These calculated values have been blurred a little, so none is exact.

With the approximate r2SCAN functional, the transition level above valence band (+1/-1) for an As_Si center in low quartz (silicon dioxide) works out to about 3.56 eV.
Approximate HSE06 predicts the binding energy (positive if they attract) (Fermi level at the valence band's top) for the (S_P–Zn_Ga) defect complex in gallium(III) phosphide (GaP) to be 0.3 eV.
Question: For Zr migration by the vacancy mechanism in Mo (Im-3m, bcc, on Mo's site, paired with a vacancy of Mo), what is the solute-vacancy binding energy (positive if they attract) in approximate r2SCAN? Answer: 0.1 eV.
Note on Se_Ge or Se_Si at the Si₀.₅Ge₀.₅/Ge(001) heterointerface (1.55×10¹⁴ per cm²) (remark: the alloy is an ordered stand-in): partition energy (inside Si0.5Ge0.5 less inside Ge) with approximate HSE06 is about -0.23 eV.
According to approximate HSE06, the binding energy (positive if they attract) (between neutral defects) for the (Ca_Hf–Ca_Hf) defect complex in baddeleyite-type hafnia (remark: the host may rearrange around Ca_Hf–Ca_Hf(0); the host may rearrange around Ca_Hf(0)) equals about 0.6 eV.
For Cl migration by the vacancy mechanism in CdTe (F-43m, zinc-blende, on Te's site, paired with a vacancy of Te, charge +3) (remark: The guest and the vacancy have formal charges of one sign, so they may repel, and be kept together only by the definition; The lowest form's or the saddle's largest moves, in the smaller cell and then in HSE06, add up to over 0.8 Å, so HSE06's value is less sure), the top of the highest hop in which the guest moves at the approximate r2SCAN level of theory is about 0.3 eV.
The short answer is that the approximate r2SCAN+rVV10 work of separation for tetragonal AlInP₂(112) [zincblende (110)] on top of orthorhombic InI(010) is 0.2 J/m².
For Cu_i at the Si₀.₅Ge₀.₅/Si(111) heterointerface (1.95×10¹⁴ per cm²) (remark: another sort of site lies lower; the alloy is an ordered stand-in), we find the approximate r2SCAN segregation energy (from the interior of Si0.5Ge0.5) to be -0.30 eV.
Within the approximate r2SCAN (Ansatz, unrelaxed) approximation, the shift of the electron barrier for As for Si in plane 4 (site 1, with 2 Ge and 2 Si as neighbours) at a contact of amorphous Ti0.62(Si,Ge)0.38 on Si0.5Ge0.5, sample 1 takes the value -0.7 eV.
Property: binding energy (positive if they attract) (between neutral defects); system: the (Zn_Sn–Hᵢ) defect complex in rutile stannic oxide (P4₂/mnm); approximate HSE06 value: about 3.24 eV.
We report the approximate r2SCAN with HSE06 band edges electron barrier for the interface between LaRh₂ and GaN(0001̄) (remark: this method failed its lab check) as about 0.85 eV.
